* trigonal Th3Al4V7W (P-3m1): ML-r2SCAN meta-GGA E_form -0.14 eV per atom
* Na3Ni2BO6 (C2/m): ML-r²SCAN+U E_form -1.72 eV per atom